Surrogate-model predictions

wurtzite GaN, tin replacing a gallium atom next to substitutional titanium on the gallium sublattice; ML-predicted HSE06; binding energy of the pair in charge state +1 0.05 eV
3C-SiC, O at a C site paired with a Zn atom occupying a C site; ML-estimated HSE06; energy gain upon O_C(+2) + Zn_C(-1) → O_C–Zn_C(+1) 1.69 eV
ferroelectric orthorhombic HfO2, Re on Hf's site next to a vacancy of Hf; ML-estimated HSE06; association energy for Re_Hf(-3) + v_Hf(-4) → Re_Hf–v_Hf(-7) -1.31 eV
monoclinic ZrO2, Al on Zr's site next to Ba on Zr's site; ML-HSE06; binding energy (positive if they attract) (between neutral defects) 1.89 eV
bixbyite In2O3, H at an interstitial site immediately neighbouring an interstitial Be atom; surrogate HSE06; binding energy (Fermi level at the conduction band's bottom) -0.23 eV